This document contains no calculations or measurements, only machine-learned estimates of what each named method would give. Some random noise has been added.

For a system consisting of the Nb_i defect at the boundary between SiGe (001) and a film of Si₀.₆Ca₀.₄O₁.₁₆N₀.₂₉ (remark: an idealized interface; a learned potential made the glass), the ML-predicted DFT (r2SCAN) segregation energy is -1.95 eV.
If you need the work of separation (relaxed separated slabs minus the joined interface, per unit area, with the impurity on its preferred side) for the Ce (001)/Ta₂C (011̄1) (anti-CdI2 structure) boundary decorated with C impurities at 7.7e14 cm⁻² (remark: not checked against measurements), ML-predicted DFT (r2SCAN) gives 3.2 J/m^2.
In ML-predicted DFT (r2SCAN), the film-substrate work of separation (including relaxation, with the impurity remaining on the surface where it is more stable) associated with an overlayer of Sn (100) on ZnWO₄ (010) (wolframite structure) with P at 6.6 atoms per nm² at the buried interface (remark: not checked against measurements) is 0.0 J/m^2.
Method: ML-predicted hybrid DFT (HSE06); property: complex binding energy (> 0 is attractive) for neutral defects; structure: the Ca_{Hf}–Ag_{Hf} center in HfZrO4 (Pc, long-range-ordered alloy); value: 0.1 eV.
